Learned estimates of DFT results for real and hypothetical materials (not first-principles results):

an ML model of the study of adsorption in HSE06+D4 (starting from r2SCAN's structures) run on (2 0 1)-oriented monoclinic Au5Sn7 surface (C2/m, no. 12) finished: H* adsorption energy ΔE_ads (hybrid DFT, HSE06+D4) = 0.17 eV
ML-RPBE run on orthorhombic BaCN2 (barium carbodiimide) (Pnma, no. 62), (1 0 0) slab finished: CH3 adsorption energy (RPBE) = 1.97 eV
ML-r2SCAN meta-GGA run on (0 0 1)-oriented tetragonal KLaU2ClO7 surface (P4/nmm, no. 129) finished: DFT-r2SCAN adsorption energy of atomic fluorine = 0.10 eV
an ML model of the study of adsorption in HSE06 (starting from r2SCAN+rVV10's structures) run on ScAlCS (R-3m), (01-12) surface finished: S adsorption energy (HSE06) = -1.15 eV
ML-RPBE run on (11-20)-oriented trigonal In5Ga16Ag4Au2 surface (P-3m1, no. 164) finished: NH adsorption energy (RPBE) = 0.40 eV
an ML model of the study of adsorption in HSE06 (starting from r2SCAN's structures) run on (1 1 4)-oriented tetragonal Sc5Ga11 surface (P4mm, no. 99) finished: O adsorption energy (HSE06) = -1.77 eV
ML-RPBE run on (2 0 -1)-oriented monoclinic TiNb10 surface (C2/m, no. 12) finished: RPBE ΔE_ads(*O) = -2.38 eV
ML-r2SCAN meta-GGA run on (01-15)-oriented rhombohedral NbRu3SnSb3 surface (R3, no. 146) finished: DFT-r2SCAN adsorption energy of atomic hydrogen = -0.69 eV